Rough figures, taken from calculations and perturbed at random

One H atom in an interstitial position as a nearest neighbour of Ca occupying one Ga site in monoclinic Ga2O3 was studied in approximate HSE06, where its E_C − ε(+1/0) equals 3.48 eV.

Within approximate HSE06, the C_Si-Sb_Si pair in silicon is found to have a CBM-referenced depth of ε(+1/0) of 0.22 eV.

An extra O atom between lattice sites as a nearest neighbour of S at a site normally held by O in monoclinic HfO2 was studied in approximate HSE06 (remark: S_O–O_i(0) has rearranged away from the named sites), where its energy of the 0/-2 transition below the conduction band bottom equals 2.25 eV.

Within approximate HSE06, a C_i interstitial in 4H-SiC is found to have a -1/-2 thermodynamic level below the CBM of 0.75 eV.

Within approximate HSE06, Hf on Zr's site next to interstitial O in monoclinic ZrO2 (P21/c) is found to have a charge transition level (+2/0) below the conduction band minimum of 4.22 eV.